Note: every value here is a machine-learned estimate of the named method's result; none was calculated or measured. Some random noise has been added.

As for a Ru–Zn defect pair (Ru_i–Zn_i) in diamond-cubic germanium (Fd-3m), the binding energy (positive if they attract) (between neutral defects) with estimated DFT-HSE06 comes out at about 1.1 eV.
The binding energy (positive if they attract) (between neutral defects) obtained with estimated DFT-HSE06 for a manganese–hafnium defect pair (Mn_i–Hf_i) in zinc blende Si0.5Ge0.5 (F-43m, an ordered alloy) is about 1.41 eV.
In the estimated DFT-HSE06 description of Se on Ge's site next to interstitial Zn in zinc-blende SiGe (F-43m, an ordered alloy), the binding energy (positive if bound) for neutral defects is about 1.6 eV.
Density functional theory with estimated DFT-HSE06 puts the binding energy (positive if they attract) (between neutral defects) for N substituting for Si neighboring P substituting for Ge in zinc blende Si0.5Ge0.5 (ordered alloy structure) at 1.1 eV.
With the estimated DFT-HSE06 functional, the full dissociation energy (cost of separating the cluster into a vacancy and individual dopants, all neutral) for the vacancy-dopant cluster Bi3V in diamond-cubic Ge works out to about 4.6 eV.
In estimated DFT-HSE06, the binding energy of the complex (positive if bound) for neutral pair from neutral constituents associated with Hf on Ge's site next to Mg on Ge's site in zinc-blende SiGe (F-43m, an ordered alloy) is 0.24 eV.
The estimated DFT-HSE06 prediction for the vacancy-dopant cluster binding energy (amount by which the neutral cluster lies below all its isolated neutral parts) of a vacancy with three Se and one Sn on neighbouring lattice sites in diamond cubic Si (Fd-3m) is 8.5 eV.
For Ge containing the O_i defect attached to the BV complex, estimated DFT-HSE06 gives the incremental binding energy (separate cluster and interstitial minus the combined complex, all neutral) as about 2.03 eV.
Estimated binding energy for neutral pair from neutral constituents (positive if bound) for Fe on Si's site next to H on Ge's site in zinc-blende SiGe (F-43m, an ordered alloy) (estimated DFT-HSE06): 2.2 eV.
For an Y dopant on a Ge site neighboring an interstitial Na atom in zinc-blende Si₀.₅Ge₀.₅ (F4̄3m, ordered alloy phase), the binding energy E_b (neutral pair from neutral constituents, positive means attraction) at the estimated DFT-HSE06 level of theory is about 2.3 eV.
Modelling the vacancy-centred Ga2V cluster in diamond cubic Si (Fd-3m) after capturing molybdenum at an interstitial site with estimated DFT-HSE06, one finds that the trap binding energy (last interstitial only, all species neutral, positive if trapped) is 2.2 eV.
Question: For the complex formed by an interstitial Cl atom and an interstitial O atom (Cl_{i}–O_{i}) in Si-I, what is the pair binding energy (neutral pair from neutral constituents, energy cost of separating the pair) in estimated DFT-HSE06? Answer: 0.45 eV.
With estimated DFT-HSE06, the binding energy (positive = bound) for neutral pair from neutral constituents for the Ga<sub>Si</sub>–Mg<sub>Si</sub> center in zincblende Si<sub>0.5</sub>Ge<sub>0.5</sub> (an ordered alloy) is 0.6 eV.
The table lists the estimated DFT-HSE06 full dissociation energy (cost of separating the cluster into a vacancy and individual dopants, all neutral) for the dopant-decorated vacancy SSi3V in α-Ge as 2.02 eV.
For reference, the estimated DFT-HSE06 interstitial detachment energy (cost of moving the added interstitial far from the cluster, all species neutral) for Si containing an extra carbon atom between lattice sites attached to a single NV defect is about 4.7 eV.
The table lists the estimated DFT-HSE06 total vacancy-dopant binding energy for a vacant site bordered by two Te and two Bi in substitutional positions in diamond-cubic Ge (Fd-3m) (remark: all defects neutral) as about 7.8 eV.
With exchange and correlation described by estimated DFT-HSE06, the complex binding energy (positive means attraction) for neutral defects for a defect pair of In on a lattice site and Pd in an interstitial position in diamond cubic silicon is about 1.3 eV.
We report the estimated DFT-HSE06 incremental binding energy (separate cluster and interstitial minus the combined complex, all neutral) for silver at an interstitial site trapped by the vacancy-dopant cluster Zn3V in α-germanium as 2.80 eV.
